Neural-network predictions for possibly hypothetical materials

ML-r2SCAN+rVV10 with HSE06 band edges gives the neodymium nitride (100) [Fm-3m]/BaMg2Bi2(0001) [P-3m1] interface (remark: 4f levels left out) a valence band offset (film relative to the substrate) of -1.06 eV. ML-r2SCAN predicts that the (02-21) surface plane of Pr10O10PoSe4 (space group P-3m1, No. 164) has a surface energy per unit area of 0.77 J m⁻². ML-r2SCAN on a learned potential's paths gives N migration by the interstitial mechanism in BiMo2N2 (space group I4/mmm) (path: the easiest) a diffusion energy barrier of 1.14 eV. ML-r2SCAN gives a neutral Mg vacancy in MgNi3 (space group Pm-3m, No. 221) (magnesium-rich environment) an E_form of 2.32 eV. ML-r2SCAN predicts that Y2HfTiCoN2 (space group Cm) has a plasma frequency ωp of 2.29 eV. ML-r2SCANh predicts that ZnMgCaP2 (space group Cm, No. 8) (remark: without LO-TO splitting) has a maximum zone-center phonon frequency (no LO-TO splitting) of 365 cm-1. ML-PBEsol gives Hf12Zr18Ga2Pt3N20 (space group I4/mmm) a resistivity ρ at 300 K of 30.2 μΩ·cm. ML-r2SCAN predicts that the (110) surface plane of Ir2CaC (space group P4/mmm, No. 123) has a surface energy per unit area of 1.27 J m⁻².